Properties predicted by machine learning for real and hypothetical materials (not calculations):

| Compound | Space group | Theory | Result |
|---|---|---|---|
| C5H8O4 | C2/c, No. 15 | ML-r2SCAN+rVV10 shifted to the HSE06 gap | direct-transition absorption coefficient α(589 nm) 0.0 per μm |
| LaNaS2 | R-3m, No. 166 | ML-r2SCAN | birefringence Δn 0.267 |
| K3Cs9Te4Cl3F | Pm, No. 6 | ML-r2SCAN+SOC | spin-splitting strength α in the conduction band 0.0896 eV Å |
| MgV3F8 | C2/m | ML-r2SCAN+U+rVV10 | VB1–VB2 splitting in the spin channel of the VBM 0.016 eV |
| CsMgCO3F | P-62m, No. 189 | ML-r2SCAN | intensity of the strongest IR band 2304 km/mol |
| Tl6Zn4Ge3Te11 | P-4 | ML-r2SCAN+SOC | spin splitting of the valence band 16.80 meV |
| Pt4YSr2Ge3 | P-4m2, No. 115 | ML-r2SCAN | ρ 10.0 g cm⁻³ |
| GePO3N | P1, No. 1 | ML-r2SCAN | phonon free energy F_ph(50 K) 98.2 meV/atom |